Estimated by a model fitted to DFT

## bulk 2H-MoS2, Al_Mo-Se_S complex
surrogate HSE06 results
remark: shallow levels aren't counted
-1/-2 transition level relative to the CBM (downward): 0.88 eV

## wurtzite GaN, complex of N at an interstitial site and a single W atom replacing Ga at nearest-neighbour separation
ML-HSE06 results
remark: shallow levels aren't counted
energy of the +3/+2 transition below the conduction band bottom: 2.86 eV

## hafnon (HfSiO4), La_Hf-V_Hf pair
surrogate HSE06 results
remark: shallow levels aren't counted
transition level below conduction band (0/-1): 5.93 eV

## α-quartz SiO2 (P3221), Re at a site normally held by Si paired with a single Cu atom replacing Si at nearest-neighbour distance
ML-HSE06 results
remark: shallow levels aren't counted
charge transition level (-2/-3) below the conduction band minimum: 1.06 eV

## zinc-blende SiGe (F-43m), interstitial N immediately neighbouring a vacant Ge site, an ordered alloy
ML-predicted HSE06 results
remark: shallow levels aren't counted
charge transition level (-1/-2) below the conduction band minimum: 0.08 eV

## alpha-Al2O3 (R-3c), nearest-neighbour pair of an extra Cu atom between lattice sites and substitutional Be on the Al site
surrogate HSE06 results
remark: shallow levels aren't counted
ε(+2/+1) measured down from the conduction band edge: 6.93 eV

## 3C-SiC, N at a site normally held by C in the first coordination shell of Cl at a site normally held by C
ML-estimated HSE06 results
remark: shallow levels aren't counted
charge transition level (+1/0) below the conduction band minimum: 0.14 eV

## monoclinic HfO2, interstitial Fe beside substitutional W on the Hf sublattice
surrogate HSE06 results
remark: shallow levels aren't counted
ε(-3/-4) measured down from the conduction band edge: 0.09 eV

## c-BN, Ta_B-W_B pair
estimated HSE06 results
remark: shallow levels aren't counted
E_C − ε(+1/0): 1.74 eV